Estimated by a model fitted to DFT

ML-estimated HSE06 hybrid DFT gives the Cl_O–Va_Al complex in rhombohedral LaAlO₃ a pair binding energy for Cl_O[+1] + Va_Al[-1] ⇌ (Cl_O–Va_Al)[0] (positive = bound) of 2.21 eV.
ML-HSE06 hybrid DFT predicts that interstitial Cr next to interstitial H in wurtzite BeO in P63mc (remark: shallow levels aren't counted) has a (0/+1) level relative to the valence band maximum of 5.37 eV.